A fitted model's guesses (not calculations)

## C12H12ClNO3 [P-1], Mg on H's site, in the growth that favours it most
ML-r2SCAN with HSE06 band edges results
remark: further charges may be stable
defect formation energy at mid-gap: 2.79 eV

## Cd5SeTe4 [I-4m2, No. 119]
ML-r2SCANh results
remark: without LO-TO splitting
highest-frequency Γ mode without LO–TO splitting: 179 1/cm

## In0.625Al0.1875Ga0.1875As/InAs0.25P0.75 on InP(001)
ML-HSE06 + SOC results
remark: this method failed a lab check
barrier height for electrons going from the first layer to the second layer: 0.05 eV

## CdZn2Te2S [Cmc21]
ML-r2SCAN+rVV10 results
modulus of elasticity in shear: 22.2 GPa

## film of a-Ta0.8Sn0.2O2.4 on 3C-SiC
ML-r2SCAN with hybrid band edges results
remark: a learned potential made the glass; this method failed a lab check
electron injection barrier: 1.17 eV

## TiSn3O8 [Immm, No. 71], Mg incorporated on the Sn sublattice
ML-r2SCAN with HSE06 band edges results
remark: further charges may be stable
charge-state transition level (0/-) referenced to the VBM: 0.65 eV

## NiSn(AcO3)2 [R-3]
ML-r2SCAN+U and HSE06 results
high-frequency dielectric constant: 4.34

## SrGa2Se4(112) surface [I422, No. 97], from the bulk band edges
ML-HSE06 results
valence band maximum below the vacuum level: 6.40 eV

## CaZrO3–SrHfxGe1−xO3 (x = 0.5) heterointerface on a (001) SrTiO3 substrate
an ML model of a dielectric-dependent hybrid + SOC results
remark: this method failed a lab check
barrier height for electrons going from the first layer to the second layer: 0.77 eV

## YIn3Mo4O16 [P21/c]
ML-r2SCAN+U results
effective hole mass: 5.8 m₀

## K3TeCl [Pnma, No. 62]
ML-HSE06 results
estimated energy band gap: 2.87 eV

## ScCu2Ga/BAs(001) interface
ML-r²SCAN results
interface energy: 0.26 J/m2

## Y6Al2Mo3W3S24 [Pmma, No. 51]
ML-HSE06, on the structure from r2SCAN+D4 results
electronic contribution to the relative permittivity at the HSE06 level: 7.94

## amorphous 76HfO2·12TiO2·12ZrO2
ML-r2SCAN+rVV10 results
remark: a learned potential made the glass
per-atom formation energy: -3.68 eV/atom

## BaCaCl4 [P2/c]
ML-r2SCAN+rVV10 results
electron effective mass m*: 0.85 m₀

## Sr4Th21Cu2O48 [P-1, No. 2]
ML-r²SCAN results
modulus of elasticity in shear: 65 GPa

## SrCa3CSi [R-3m], (0001) surface
ML-r²SCAN results
H adsorption energy (r2SCAN): -0.66 eV

## a-Al2O3 covered by IrSi3, with 4.5 O/nm² at the interface
ML-r²SCAN results
remark: a learned potential made the glass
work of adhesion W_ad for rigid separation: 2.56 J/m2

## In4Ga4H4IBr3 [P3m1, No. 156]
ML-r2SCAN+rVV10 results
incompressibility: 23.9 GPa

## cubic ZnAl2O4(100) covered by bcc V(110), fit 3
ML-r2SCAN+rVV10 with HSE06 band edges results
remark: this method failed a lab check
n-type Schottky barrier: 1.97 eV

## Ni2SnSb [P-6m2, No. 187], neutral Sb vacancy, Sb-rich growth conditions
ML-r2SCAN+rVV10 results
formation energy: 2.72 eV

## RuP2(301) surface [Pmmn, No. 59]
ML-r²SCAN results
r²SCAN adsorption energy of H2O: -0.65 eV

## Pm-3m ZrIr3(100) on P-43m Cu3TaS4(110)
ML-r2SCAN+rVV10 results
remark: this method failed a lab check
work of separation (WoS): 2.45 J/m2

## ScPd2B4 [P4/mmm, No. 123]
ML-r²SCAN results
modulus of elasticity in shear: 85 GPa